Surrogate-model predictions

Formula, Functional, Remark, Work of separation [J/m²]
rock-salt PaAs (100) deposited on rock-salt indium monotelluride (100), ML-r²SCAN+rVV10, -, 0.9
P63/mmc Dy(10-10) on Fm-3m Co2MnAl(100), ML-r²SCAN+rVV10, -, 3.4
hexagonal cobalt (0001) deposited on tetragonal Cr₅B₃ (112), ML-r²SCAN+rVV10, -, 4.9
hexagonal tantalum diboride (0001) deposited on monoclinic Pt₃Si (101̄), ML-r²SCAN+rVV10, -, 4.9
hexagonal titanium monoselenide (101̄0) deposited on CaCu5-type ThIr₅ (101̄0), ML-r²SCAN+rVV10, -, 3
orthorhombic Pd₃S (110) deposited on hexagonal Nb₃Te₄ (101̄0), ML-r²SCAN+rVV10, -, 2
orthorhombic germanium difluoride (011) deposited on orthorhombic calcium bromide (110), ML-r²SCAN+rVV10, -, 0.4
trigonal platinum diselenide (0001) deposited on silica (101) [I4̄2d], ML-r²SCAN+rVV10, this method failed a lab check: work of separation, 0.9